Formula	Symmetry	System	Method	Remark	Result
AgZnCr4Se8	F-43m, cubic	-	ML-r²SCAN	-	formation energy from the elements -0.75 eV atom⁻¹
V contact on SiGe (001)	-	-	ML-r²SCAN with HSE06 band edges	this method failed a lab check	φ_Bn 0.65 eV
junction between In0.375Al0.125Ga0.5As0.9375P0.0625 and In0.5625Al0.4375As0.625P0.375, pseudomorphic on AlP(110)	-	-	ML-HSE06 with spin–orbit coupling	this method failed a lab check	valence band offset (first layer relative to the second layer) 0.30 eV
NaSrAs	Amm2, orthorhombic	-	ML-r²SCAN	-	electronic contribution to the dielectric constant from r2SCAN 7.50
a-SiHfPOx (Si:Hf:P = 54:41:5)	-	-	ML-r²SCAN+rVV10	a learned potential made the glass	Young modulus 80 GPa
BaPbSi2O7	P21/c	(100) surface, from the bulk band edges	ML-HSE	-	IP 7.74 eV
TmMo2Se4	C2/c, monoclinic	single Mo ↔ Tm site swap, charge: 0	ML-r²SCAN+U	-	formation energy of a close antisite pair 2.55 eV
Au (110)–ML BiOBr interface	-	-	ML-r²SCAN+rVV10	-	ideal work of separation (unrelaxed) 0.45 J m⁻²
AgYSe2(0001) surface	P-3m1, trigonal	-	ML-r²SCAN	-	IP 4.97 eV
EuInO3	Pnma, orthorhombic	-	ML-r²SCAN	without LO-TO splitting	highest Γ-point phonon frequency 624 cm^-1
Ba3NaAlIn2O8	P-1, triclinic	-	ML-r²SCAN	-	shear modulus G 35.2 GPa
a-Ge–Si–As–Se (36 at.% Ge, 32 at.% Si, 10 at.% As and 22 at.% Se)	-	-	ML-r²SCAN+D3	a learned potential made the glass	energy of formation (E_form) -0.10 eV atom⁻¹